Compound  Space group  System  Method  Remark  Result
Mg4ZnSe5  I-4  (120) surface  ML-r2SCAN  -  ionisation energy 6.38 eV
BaSr2ZnO4  Cmcm  -  ML-r2SCAN  -  m_h* 3.4 m0
Pa2GaS4  #166  -  ML-optB88-vdW  -  ΔH_f -1.41 eV per atom
GeSi5  #119  Al_i defect  an ML model of the study of a defect (r2SCAN, against HSE06's band edges)  further charges may be stable  defect formation energy for a midgap Fermi level, minimized over the allowed atomic chemical potentials 3.03 eV
(100) Au2O3 surface  #60  -  ML-r2SCAN  -  ionisation energy 6.44 eV
AlAs  #186  As_Al defect  ML-HSE06  further charges may be stable  (0/1+) donor level above the valence band 0.96 eV
Na5YSb2WSe3S8  #6  -  ML-r2SCAN+rVV10  -  CBM effective mass 1.29 m0
CaCeAs2  #166  As_i defect  ML-r2SCAN with HSE06 band edges  further charges may be stable  (0/1+) donor level above the valence band 0.60 eV